Machine-learning estimates for real and hypothetical materials (not calculations)

We ran ML-HSE on Mg(MoO)2(PO4)2 (No. 12) and found that its predicted Eg (direct) is 1.5 eV. When PrBi2O4Cl (No. 123) is calculated with ML-r²SCAN, the elastic constant C12 is 91 GPa. When Ca2Cu4Si2Ge3Pd5 (No. 11) is calculated with ML-r²SCAN, the elastic constant C13 is 92 GPa. We ran ML-r²SCAN on RhPd2S (No. 166) and found that its net magnetization is 0.00 μB per atom. We ran ML-r²SCAN on Sc2FeCo3 (No. 164) and found that its spin polarization of the current is 63 %. When CaHg2F6 (No. 189) is calculated with ML-r²SCAN+rVV10 shifted to the HSE06 gap, the birefringence at a wavelength of 589 nm is 0.018. When NiPt3Te8 (No. 166) is calculated with ML-r²SCAN+rVV10, the interband ε2 at 3 eV is 12. When SrMgPdLa (R3m) is calculated with ML-r²SCAN, the characteristic Debye temperature Θ is 152 K. When Nd3AlNbS7 (No. 173) is calculated with ML-r²SCAN, the Pugh's ductility index (B/G) is 1.9. We ran ML-r²SCAN+rVV10 on LiPd(10-10) on Ti3Al(10-10) and found that its contact potential Vc is 1.0 eV. We ran ML-r²SCAN on Gd2W2O7 (No. 92) (evaluated at temperature T = 300 K) and found that its Cv-weighted anharmonic phonon linewidth as % of frequency is 2.4. We ran ML-r²SCAN on rubidium metasilicate (Rb2SiO3) (No. 12) and found that its ρ_calc is 3.7 g/cm³.